# Learned estimates of DFT results for known or invented materials (not first-principles results)

| crystal | symmetry | system | theory | formation energy [eV] |
|---|---|---|---|---|
| SrTiN2 | #129 | neutral N monovacancy, N-rich limit | ML-DFT-r2SCAN | 3.11 |
| RuB2 | #62 | neutral Ru monovacancy, Ru-rich limit | ML-DFT-r2SCAN | 4.16 |